Estimates, from a fitted model

ML-estimated stiffness coefficient C12 [GPa]:
TeF6 [Im-3m] 3.91
La2Si0.1466C2.7845 61
Zn0.74Fe0.18Mg0.08Ga0.6Al1.4O4 160
Ti0.4Ta0.6C0.91 [Fm-3m] 144
CsLa3Br10 15.2
Zr0.9Y0.1Mn2 38.3
NaBaF3 31.0
LuSnH5 21.6
Cu0.88Zn0.12O [Fm-3m] 109
YHf 44.8
Ge2V 49.6
Ni5GeB2 167
YMn2B2C 90
Hf0.87Y0.13O1.909 137
Sc0.3La0.7N0.94 [Fm-3m] 95
HfC0.931Ge0.049 106